| crystal | symmetry | theory | cohesive energy [eV/atom] |
|---|---|---|---|
| Sr₂MnAl₂In₄Pt | Cmm2, No. 35 | ML-r²SCAN | 3.4 |
| Y2RuSr2 | R3m | ML-r²SCAN | 3.7 |
| ReAsS | Pmn21 | ML-r²SCAN | 4.9 |
| Sr₃Fe₂Cu₂Rh₉Au₆ | Cmm2, No. 35 | ML-r²SCAN | 4.4 |
| Rh₃Sn₂Sb | P-62m, No. 189 | ML-r²SCAN | 4.8 |
| YLa₈Ga₄ | I4/mmm, No. 139 | ML-r²SCAN | 4.0 |
| NaCa2N | R3m | ML-r²SCAN | 3.1 |
| La5RhAu9 | Cmmm | ML-r²SCAN | 4.5 |